Properties predicted by machine learning for real and hypothetical materials:

Within ML-r2SCAN and HSE06, SrSnIrO6 (space group P-31c, no. 163) is found to have a below-gap reflectance of 0.142.
Within ML-HSE06, BaGa2Te4 (space group Ama2, no. 40) is found to have a below-gap reflectance of 0.203.
Na5Sn2S3N5 (space group Pnma) was studied in ML-r2SCAN, where its below-gap reflectance equals 0.117.
LiZr2TiF11 (space group C2/m, no. 12) was studied in ML-HSE06, where its below-gap reflectance equals 0.0489.
Within ML-r2SCAN, Ti5ZnCu7O18 (space group P-42m) is found to have a below-gap reflectance of 0.185.
Within ML-HSE06, K3NdAs2S8 (space group C2/c, no. 15) is found to have a below-gap reflectance of 0.115.
SrBiBTe4 (space group C2/m) was studied in ML-HSE06, where its below-gap reflectance equals 0.258.
Sr6Ir3O14 (space group P3) was studied in ML-HSE06, where its below-gap reflectance equals 0.139.
MgPO3 (space group Cmcm, no. 63) was studied in ML-PBEsol+U, where its below-gap reflectance equals 0.0623.
Within ML-r2SCAN+U and HSE06, RaNiCo3O8 (space group R-3m, no. 166) is found to have a below-gap reflectance of 0.179.
Y2WO6 (space group P4_2/mnm, no. 136) was studied in ML-HSE06, where its below-gap reflectance equals 0.118.
CaY2Th2Se8 (space group P6_3mc, no. 186) was studied in ML-HSE06, where its below-gap reflectance equals 0.180.